{"compound": "Co(0001) on B-terminated ScB₂(11−21)", "method": "ML-r2SCAN+rVV10", "remark": "this method failed a lab check", "interface separation energy [J/m2]": 4.5}